Neural-network predictions for possibly hypothetical materials:

## YGaTeO6 in P-31c
ML-r²SCAN results
vibrational free energy (298 K): 49 meV/atom